orthorhombic Ti4NbLa3 (No. 47)
functional: ML-r2SCAN
Poisson ratio (ν): 0.33

CdSiO3 (P21/m)
functional: ML-r2SCAN
Poisson ratio (ν): 0.32

tetragonal SrMg3In (No. 107)
functional: ML-r2SCAN
Poisson ratio (ν): 0.27

orthorhombic Ta4Zn6In2Ni3Ir9 (No. 71)
functional: ML-r2SCAN
Poisson ratio (ν): 0.32

monoclinic Sc4BiSbTe2 (No. 10)
functional: ML-r2SCAN+rVV10
Poisson ratio (ν): 0.26

C10H14Br2ClRh (P-1)
functional: ML-r2SCAN+rVV10
Poisson ratio (ν): 0.29

hexagonal BaCaGa3Fe2 (No. 174)
functional: ML-r2SCAN
Poisson ratio (ν): 0.27

tetragonal Ir3Mn2Al (No. 123)
functional: ML-r2SCAN
Poisson ratio (ν): 0.28

tetragonal PuAl2CrO7 (No. 84)
functional: ML-r2SCAN+U
Poisson ratio (ν): 0.30

cubic Ba8SrNd2Zn5Sn10 (No. 204)
functional: ML-r2SCAN
Poisson ratio (ν): 0.23

Y5MgAl4 (P4/mmm)
functional: ML-r2SCAN
Poisson ratio (ν): 0.25

orthorhombic ScCoIn2 (No. 63)
functional: ML-r2SCAN
Poisson ratio (ν): 0.32